## Ga2Ti3O7 (space group P21/m)
ML-r2SCAN+U results
estimated bandgap: 1.03 eV

## DyNi2Ge (space group R-3m)
ML-DFT-r2SCAN results
remark: 4f levels left out
estimated bandgap: 0.00 eV

## CaMg6Zr (space group P4/mmm)
ML-DFT-r2SCAN results
estimated bandgap: 0.00 eV

## Ag2ZnSn (space group P4/mmm)
ML-DFT-r2SCAN results
estimated bandgap: 0.00 eV